Surrogate-model predictions

The 1NN complex of the Sc-on-C substitution with a single Cr interstitial in 4H-SiC was studied in ML-estimated HSE06 (remark: shallow levels aren't counted), where its energy of the +2/+1 transition above the valence band top equals 0.77 eV.
The Cu_i defect paired with an interstitial F atom at nearest-neighbour distance in monoclinic HfO2 was studied in ML-estimated HSE06 (remark: shallow levels aren't counted), where its +2/+1 level, VBM-referenced equals 0.99 eV.
Within ML-estimated HSE06, the nearest-neighbour pair of W substituting for Ga and Li substituting for Ga in hexagonal GaN is found to have an energy gain upon Li_Ga(-1) + W_Ga(+3) → Li_Ga–W_Ga(+2) of 1.83 eV.
Within ML-estimated HSE06, a nearest-neighbor pair of an extra, interstitial nitrogen atom and substitutional fluorine on the oxygen sublattice in α-Al2O3 (remark: shallow levels aren't counted) is found to have a E_C − ε(0/-2) of 0.7 eV.